Estimated by a model fitted to DFT

Compound & Functional & Remark & Result \\
\hline
Bi$_{3}$Se$_{4}$ (0001) deposited on Bi$_{2}$O$_{2}$Se (112) & ML-predicted r2SCAN+rVV10 & this method failed a lab check: work of separation & work of separation per unit area 0.3 J/m2 \\
CuZn (110)/Al-terminated Ta$_{2}$AlC (0001) interface & ML-predicted r2SCAN+rVV10 & this method has passed no lab check, and failed one on pairs that react & interface separation energy 2.8 J/m2 \\
CoGa (110) deposited on Ti$_{3}$AlC (111) & ML-predicted r2SCAN+rVV10 & - & work of separation per unit area 3.9 J/m2 \\
hexagonal MoS$_{2}$ (0001) deposited on K$_{3}$Bi (0001) & ML-predicted r2SCAN+rVV10 & - & work of separation per unit area 0.4 J/m2 \\
I41/amd Sn(100) on F-43m ThNiSn(110) & ML-predicted r2SCAN+rVV10 & this method failed a lab check: work of separation & work of separation per unit area 1.8 J/m2 \\
P63/mmc Zr3Al3C5(0001) on P63/mmc AgCoO2(0001) & ML-predicted r2SCAN+rVV10 & this method failed a lab check: work of separation & work of separation per unit area 2.4 J/m2 \\
Zr (0001)/Al-terminated Nb$_{2}$AlC (0001) interface & ML-predicted r2SCAN+rVV10 & this method has passed no lab check, and failed one on pairs that react & interface separation energy 3.7 J/m2 \\
Nb$_{3}$Ge (111) deposited on Ta (111) & ML-predicted r2SCAN+rVV10 & - & work of separation per unit area 4.4 J/m2 \\
TaB$_{2}$ (10-12) deposited on Zn$_{2}$SnO$_{4}$ (001) [spinel (100)] & ML-predicted r2SCAN+rVV10 & this method failed a lab check: work of separation & work of separation per unit area 3 J/m2 \\
Ti(0001) on Ta-ended Ta2B(001) (CuAl2 structure) & ML-predicted r2SCAN+rVV10 & this method has passed no lab check, and failed one on pairs that react & interface separation energy 4.7 J/m2 \\
Mo$_{3}$Ge (100) deposited on Ta$_{3}$Al$_{2}$C (100) & ML-predicted r2SCAN+rVV10 & - & work of separation per unit area 5 J/m2 \\
ErAuSn (110) deposited on ZnSe (110) & ML-predicted r2SCAN+rVV10 & - & work of separation per unit area 1.2 J/m2 \\
LuPd (110) deposited on NiCl$_{2}$ (0001) & ML-predicted r2SCAN+rVV10 & this method failed a lab check: work of separation & work of separation per unit area 0.4 J/m2 \\
Cd (0001)/Bi$_{2}$O$_{3}$ (−101) interface & ML-predicted r2SCAN+rVV10 & this method failed a lab check: a work of adhesion's change between two substrates & interface separation energy 0.6 J/m2 \\
Au (111) deposited on SrZnO$_{2}$ (001) & ML-predicted r2SCAN+rVV10 & this method failed a lab check: work of separation & work of separation per unit area 1.1 J/m2 \\
TaNi$_{2}$ (110) deposited on BaS (100) & ML-predicted r2SCAN+rVV10 & this method failed a lab check: work of separation & work of separation per unit area 1.1 J/m2 \\
P-62m TaN(11-20) on I4/mmm In(001) & ML-predicted r2SCAN+rVV10 & - & work of separation per unit area 1.1 J/m2 \\
Re (0001)/Nb$_{2}$O$_{5}$ (100) interface & ML-predicted r2SCAN+rVV10 & this method failed a lab check: a work of adhesion's change between two substrates & interface separation energy 1.5 J/m2 \\
LiZn (110) deposited on Zn$_{2}$SnO$_{4}$ (010) [spinel (110)] & ML-predicted r2SCAN+rVV10 & this method failed a lab check: work of separation & work of separation per unit area 3 J/m2 \\
I4/mcm CuAl2(110) on Pm-3m TaIr3(111) & ML-predicted r2SCAN+rVV10 & - & work of separation per unit area 4.6 J/m2 \\
NbP (001) deposited on PtSn (10-10) & ML-predicted r2SCAN+rVV10 & - & work of separation per unit area 2.9 J/m2 \\
Ta$_{2}$C (01-11) deposited on MoP$_{2}$ (111) & ML-predicted r2SCAN+rVV10 & - & work of separation per unit area 3.4 J/m2 \\
P63/mcm Ti5Si3(10-11) on R-3m RbSmSe2(0001) & ML-predicted r2SCAN+rVV10 & this method failed a lab check: work of separation & work of separation per unit area 0.5 J/m2 \\
I4/mmm Y2BiO2(103) on P63/mmc V2GaC(0001) & ML-predicted r2SCAN+rVV10 & - & work of separation per unit area 2.6 J/m2 \\